a-Si19Sb19P62 by ML-r2SCAN+rVV10 (remark: a learned potential made the glass) -> gravimetric density 3.38 g/cc
amorphous P26Ge22Te52 by ML-r2SCAN+rVV10 (remark: a learned potential made the glass) -> gravimetric density 4.94 g/cc
amorphous 71GeO2–18.7Al2O3–10.3P2O5 (mol%) by ML-r2SCAN+rVV10 (remark: a learned potential made the glass) -> gravimetric density 3.33 g/cc
amorphous 38.5B2O3–46.2SiO2–15.4P2O5 (mol%) by ML-r2SCAN+rVV10 (remark: a learned potential made the glass) -> gravimetric density 2.14 g/cc
amorphous Nb57Al43 oxide by ML-r2SCAN+rVV10 (remark: a learned potential made the glass) -> gravimetric density 4.03 g/cc
amorphous Se52Ge48 oxide by ML-r2SCAN+rVV10 (remark: a learned potential made the glass) -> gravimetric density 4.07 g/cc
a-Ge29Ga6Te33S32 by ML-r2SCAN+rVV10 (remark: a learned potential made the glass) -> gravimetric density 4.37 g/cc
a-As17W24Te59 by ML-r2SCAN+rVV10 (remark: a learned potential made the glass) -> gravimetric density 6.80 g/cc
a-Ge38Si49Te13 by ML-r2SCAN+rVV10 (remark: a learned potential made the glass) -> gravimetric density 4.25 g/cc
Pb62Ca38 amorphous alloy by ML-r²SCAN (remark: a learned potential made the glass) -> gravimetric density 6.45 g/cc
a-Fe65Y19B8Se8 by ML-r²SCAN (remark: a learned potential made the glass) -> gravimetric density 6.30 g/cc
a-La18Te82 by ML-r2SCAN+rVV10 (remark: a learned potential made the glass) -> gravimetric density 5.76 g/cc
amorphous 87TiO2–13B2O3 (mol%) by ML-r2SCAN+rVV10 (remark: a learned potential made the glass) -> gravimetric density 3.52 g/cc
amorphous Ge32Se68 by ML-r2SCAN+rVV10 (remark: a learned potential made the glass) -> gravimetric density 4.11 g/cc
Fe68B22Ta10 amorphous alloy by ML-r²SCAN (remark: a learned potential made the glass) -> gravimetric density 8.86 g/cc
amorphous 50SiO2–43.6ZrO2–6.4Nb2O5 (mol%) by ML-r2SCAN+rVV10 (remark: a learned potential made the glass) -> gravimetric density 3.75 g/cc
amorphous Sb4Te82S14 by ML-r2SCAN+rVV10 (remark: a learned potential made the glass) -> gravimetric density 5.44 g/cc
Co67Hf19P14 amorphous alloy by ML-r²SCAN (remark: a learned potential made the glass) -> gravimetric density 10.25 g/cc
a-Si0.9Zr0.1O1.53N0.313 by ML-r2SCAN+rVV10 (remark: a learned potential made the glass) -> gravimetric density 2.65 g/cc
Ni55Ta40Mg5 amorphous alloy by ML-r²SCAN (remark: a learned potential made the glass) -> gravimetric density 12.73 g/cc
Ni46B30Mo24 amorphous alloy by ML-r²SCAN (remark: a learned potential made the glass) -> gravimetric density 8.55 g/cc
amorphous Sn53Sb3Se29Te15 by ML-r2SCAN+rVV10 (remark: a learned potential made the glass) -> gravimetric density 5.71 g/cc
amorphous Ge29Te59Se12 by ML-r2SCAN+rVV10 (remark: a learned potential made the glass) -> gravimetric density 5.22 g/cc
Co47B32Fe21 amorphous alloy by ML-r²SCAN (remark: a learned potential made the glass) -> gravimetric density 7.73 g/cc
amorphous Si55Ta45 oxynitride with 67% N by ML-r2SCAN+rVV10 (remark: a learned potential made the glass) -> gravimetric density 6.16 g/cc
amorphous 62.1In2O3–27.6WO3–6Ga2O3–4.3Al2O3 (mol%) by ML-r2SCAN+rVV10 (remark: a learned potential made the glass) -> gravimetric density 6.72 g/cc
amorphous 57ZnO–22SrO–16SiO2–5HfO2 (mol%) by ML-r2SCAN+rVV10 (remark: a learned potential made the glass) -> gravimetric density 5.02 g/cc
Co50B33Fe8Nb9 amorphous alloy by ML-r²SCAN (remark: a learned potential made the glass) -> gravimetric density 7.91 g/cc
amorphous Zn67In21Ni12 oxide by ML-r2SCAN+rVV10 (remark: a learned potential made the glass) -> gravimetric density 5.92 g/cc
amorphous Ge38P20Se42 by ML-r2SCAN+rVV10 (remark: a learned potential made the glass) -> gravimetric density 4.31 g/cc
Fe68Zr13B6Co13 amorphous alloy by ML-r²SCAN (remark: a learned potential made the glass) -> gravimetric density 7.53 g/cc
a-B0.67Y0.22Al0.11O1.091N0.273 by ML-r2SCAN+rVV10 (remark: a learned potential made the glass) -> gravimetric density 3.12 g/cc